Within ML-DFT (r2SCAN), Er2Pt on a 3C-SiC(001) substrate is found to have an interface energy of 1.45 J/m².
Nb3Rh on ZnTe(001) was studied in ML-DFT (r2SCAN), where its interface energy equals 0.97 J/m².
Within ML-DFT (r2SCAN), Pd2Ge on an In2AsP(110) substrate is found to have an interface energy of 0.68 J/m².
Within ML-DFT (r2SCAN), IrGa on SiGe(001) is found to have an interface energy of 0.24 J/m².
Within ML-DFT (r2SCAN), La3In on InGaP2(001) is found to have an interface energy of -2.41 J/m².
ReSi on a 4H-SiC(000-1) substrate was studied in ML-DFT (r2SCAN), where its interface energy equals 1.94 J/m².
RhPb on Si(001) was studied in ML-DFT (r2SCAN), where its interface energy equals -0.52 J/m².
Within ML-DFT (r2SCAN), Nb2Se3 on a β-Ga2O3(001) substrate is found to have an interface energy of 0.82 J/m².